Properties predicted by machine learning for possibly hypothetical materials

Calculations on the Mg_Ga defect in AgZn2GaSe4 in #121 with ML-HSE06 hybrid DFT (remark: further charges may be stable) yield an E(0/1-) - E_VBM of 0.07 eV.

Calculations on amorphous Hf53Te47 oxide with ML-r²SCAN with HSE06's shift (remark: a learned potential made the glass; this method failed a lab check) yield an estimated E_Tauc of 3.91 eV.

Calculations on a film of tetragonal Sn(101) on rhombohedral RbIO3(11-20) with ML-r²SCAN+rVV10 (remark: this method failed a lab check) yield a work of separation W_sep of 0.36 J/m2.

Calculations on the (10-1) surface of Li5SnP3 in #15 with ML-r2SCAN meta-GGA yield an E_vac − E_VBM of 4.02 eV.

With ML-HSE06 hybrid DFT, we obtain for Zr2O3S in #129 an estimated E_g of 2.58 eV.

With ML-r2SCAN meta-GGA, we obtain for the (001) surface of LaPd2In in Pnma a γ_surf of 1.05 J/m2.

With ML-r²SCAN+rVV10, we obtain for amorphous Fe68Mg32 oxide (remark: a learned potential made the glass) a tensile modulus of 110 GPa.

With ML-r²SCAN+rVV10, we obtain for a-Sn-Hf-Pb-O (cation ratio Sn:Hf:Pb = 47:28:25) (remark: a learned potential made the glass) a formation energy relative to the pure elements of -2.35 eV per atom.

Calculations on BaInGa in #187 with ML-GGA-PBEsol yield an electron-phonon resistivity at 300 K of 66 uOhm cm.

With an ML model of a dielectric-dependent hybrid+SOC, we obtain for CaHfO3/LaAl0.75In0.25O3 on NaNbO3(001) (remark: this method failed a lab check) a ΔE_v (CaHfO3 relative to LaAl0.75In0.25O3) of -0.29 eV.

With ML-HSE06+D3, we obtain for Zn15Cd5Te4S16 in R-3 an estimated E_g of 2.07 eV.

With ML-r2SCAN meta-GGA, we obtain for CdIrF6 in #148 a modulus of rigidity of 13.5 GPa.

Calculations on amorphous germanium-antimony-selenium (15 at.% Ge, 4 at.% Sb and 81 at.% Se) with ML-r²SCAN+D3 (remark: a learned potential made the glass) yield an energy of formation (E_form) of -0.06 eV per atom.

With an ML model of the study of a defect (r²SCAN+rVV10, against HSE06's band edges), we obtain for the H_i defect in K2AgSb in #63 (remark: further charges may be stable) a defect formation energy E_f (E_F at midgap, most favorable chemical potentials) of 1.48 eV.

Calculations on the GaSb/Al0.9375Ga0.0625As0.625P0.375 heterojunction, (110) orientation, at the in-plane lattice constant of Ge with ML-HSE06+SOC (remark: this method failed a lab check) yield a ΔE_c (Al0.9375Ga0.0625As0.625P0.375 relative to GaSb) of 0.10 eV.

Calculations on the InAlAs (In content 37.5%)/GaAs heterojunction, (001) orientation, at the in-plane lattice constant of GaP with ML-HSE06+SOC (remark: this method failed a lab check) yield a ΔE_c (GaAs relative to In0.375Al0.625As) of 0.33 eV.

Calculations on ZrCo5 in Cmmm with ML-r2SCAN meta-GGA yield a plasma energy ħω_p of 3.92 eV.

With ML-r²SCAN with HSE06's shift, we obtain for a-Ti-Sr-Bi-O (cation ratio Ti:Sr:Bi = 50:30:20) (remark: a learned potential made the glass; this method failed a lab check) an estimated E_Tauc of 3.97 eV.

Calculations on SrCu2SiO4 in I-42m (at 300 K) with ML-r2SCAN meta-GGA yield a k_L (no isotope scattering) of 1.83 W m⁻¹ K⁻¹.

With ML-r²SCAN+rVV10 with HSE06 band edges, we obtain for the Ar_i defect in MgCdZn2Te4 in #121 (in the growth that favours it most) (remark: further charges may be stable) a defect formation enthalpy with the Fermi energy at midgap of 2.71 eV.

Calculations on PbCrSbO6 in #163 with ML-r²SCAN+U yield an effective mass of a hole (m*_h) of 6.3 m₀.

Calculations on the 1L ZrNCl/Cd(0001) interface with ML-r²SCAN+rVV10 with HSE06 band edges (remark: this method failed a lab check) yield an E_c − E_F at the interface of 0.12 eV.

Calculations on the V_O^{0} defect in NaZnMg4Cr4Si5O20(AsO4) in #120 (O-rich) with ML-r²SCAN+U yield a formation energy E_f of 3.02 eV.

Calculations on the (104) surface of PdIn6Sn2 in Amm2 with ML-r2SCAN meta-GGA yield a γ_surf of 0.46 J/m2.